# Surrogate-model predictions for possibly hypothetical materials (not simulated directly)

ML-r²SCAN+D3 run on melt-quenched amorphous Ga0.11Al0.1Te0.12Se0.67 (remark: a learned potential made the glass) finished: predicted bandgap energy with band tails omitted = 1.3 eV
ML-r2SCAN run on melt-quenched amorphous tantalum silicon oxynitride (Si/(Ta+Si) = 0.36, N/(N+O) = 0.39) (remark: a learned potential made the glass) finished: predicted bandgap energy with band tails included = 2.4 eV
ML-r2SCAN run on melt-quenched amorphous Al0.6La0.22Ge0.18O1.59 (remark: a learned potential made the glass) finished: predicted bandgap energy with band tails included = 4.0 eV
ML-HSE06 run on amorphous Si59La39Y2 oxide (remark: a learned potential made the glass) finished: predicted bandgap energy with band tails included = 5.8 eV
ML-HSE06 run on melt-quenched amorphous Si0.07Te0.81Se0.12 (remark: a learned potential made the glass) finished: predicted bandgap energy with band tails omitted = 1.3 eV
ML-HSE06 run on melt-quenched amorphous Ta0.1Ge0.31S0.59 (remark: a learned potential made the glass) finished: predicted bandgap energy with band tails omitted = 2.4 eV
ML-HSE06 run on melt-quenched amorphous W0.95Sc0.05O2.92 (remark: a learned potential made the glass) finished: predicted bandgap energy with band tails included = 4.0 eV
ML-r2SCAN run on melt-quenched amorphous silicon strontium titanium oxynitride (Sr/(Si+Sr+Ti) = 0.31, Ti/(Si+Sr+Ti) = 0.04, N/(N+O) = 0.34) (remark: a learned potential made the glass) finished: predicted bandgap energy with band tails included = 2.6 eV
ML-r²SCAN+D3 run on melt-quenched amorphous Ge0.08Te0.92 (remark: a learned potential made the glass) finished: predicted bandgap energy with band tails omitted = 0.9 eV
ML-HSE06 run on melt-quenched amorphous Si0.2Te0.42Se0.38 (remark: a learned potential made the glass) finished: predicted bandgap energy with band tails omitted = 1.9 eV
ML-r²SCAN+D3 run on melt-quenched amorphous Ge0.24Te0.59Se0.17 (remark: a learned potential made the glass) finished: predicted bandgap energy with band tails omitted = 1.0 eV
ML-r2SCAN run on amorphous Si85Ta15 oxide (remark: a learned potential made the glass) finished: predicted bandgap energy with band tails included = 4.5 eV
ML-r2SCAN run on amorphous Si43Ta30Mg15Ti12 oxynitride with 9% N (remark: a learned potential made the glass) finished: predicted bandgap energy with band tails included = 2.8 eV
ML-r²SCAN+D3 run on amorphous Ge11Sb5S84 (remark: a learned potential made the glass) finished: predicted bandgap energy with band tails omitted = 2.2 eV
ML-r²SCAN+D3 run on melt-quenched amorphous Ga0.18Ge0.18Si0.1Se0.54 (remark: a learned potential made the glass) finished: predicted bandgap energy with band tails omitted = 1.8 eV
ML-HSE06 run on amorphous Al46Ta29Sc17Si8 oxide (remark: a learned potential made the glass) finished: predicted bandgap energy with band tails included = 5.1 eV
ML-HSE06 run on melt-quenched amorphous Sc0.61Si0.21Y0.18O1.6 (remark: a learned potential made the glass) finished: predicted bandgap energy with band tails included = 5.3 eV
ML-r2SCAN run on melt-quenched amorphous aluminum silicon titanium oxynitride (Si/(Al+Si+Ti) = 0.42, Ti/(Al+Si+Ti) = 0.02, N/(N+O) = 0.37) (remark: a learned potential made the glass) finished: predicted bandgap energy with band tails included = 2.7 eV
ML-r²SCAN+D3 run on melt-quenched amorphous Ga0.15Ge0.07Sb0.19Te0.21S0.38 (remark: a learned potential made the glass) finished: predicted bandgap energy with band tails omitted = 1.4 eV
ML-r²SCAN+D3 run on amorphous Ge24Ga17Se59 (remark: a learned potential made the glass) finished: predicted bandgap energy with band tails omitted = 1.8 eV
ML-r²SCAN+D3 run on melt-quenched amorphous Ga0.14Ge0.21S0.65 (remark: a learned potential made the glass) finished: predicted bandgap energy with band tails omitted = 2.2 eV
ML-r2SCAN run on melt-quenched amorphous aluminum silicon tantalum oxynitride (Si/(Al+Si+Ta) = 0.31, Ta/(Al+Si+Ta) = 0.03, N/(N+O) = 0.1) (remark: a learned potential made the glass) finished: predicted bandgap energy with band tails included = 3.7 eV
ML-HSE06 run on melt-quenched amorphous Ge0.47Se0.53 (remark: a learned potential made the glass) finished: predicted bandgap energy with band tails omitted = 1.9 eV
ML-r2SCAN run on melt-quenched amorphous Si0.44Mg0.32Ta0.24O1.8 (remark: a learned potential made the glass) finished: predicted bandgap energy with band tails included = 4.0 eV
ML-r²SCAN+D3 run on melt-quenched amorphous Ge0.78Si0.22 (remark: a learned potential made the glass) finished: predicted bandgap energy with band tails omitted = 1.4 eV
ML-r2SCAN run on amorphous Te64Ta36 oxynitride with 39% N (remark: a learned potential made the glass) finished: predicted bandgap energy with band tails included = 1.9 eV
ML-HSE06 run on melt-quenched amorphous germanium lanthanum titanium oxynitride (La/(Ge+La+Ti) = 0.25, Ti/(Ge+La+Ti) = 0.06, N/(N+O) = 0.36) (remark: a learned potential made the glass) finished: predicted bandgap energy with band tails included = 3.6 eV
ML-HSE06 run on amorphous Sb59Sr30Mg11 oxide (remark: a learned potential made the glass) finished: predicted bandgap energy with band tails included = 3.9 eV
ML-r²SCAN+D3 run on melt-quenched amorphous Si0.12As0.49Se0.39 (remark: a learned potential made the glass) finished: predicted bandgap energy with band tails omitted = 1.7 eV
ML-HSE06 run on melt-quenched amorphous aluminum lanthanum oxynitride (La/(Al+La) = 0.04, N/(N+O) = 0.16) (remark: a learned potential made the glass) finished: predicted bandgap energy with band tails included = 4.3 eV
ML-r2SCAN run on amorphous Si94Sc6 oxynitride with 10% N (remark: a learned potential made the glass) finished: predicted bandgap energy with band tails included = 3.9 eV
ML-HSE06 run on amorphous Si70Mg17Al13 oxide (remark: a learned potential made the glass) finished: predicted bandgap energy with band tails included = 5.7 eV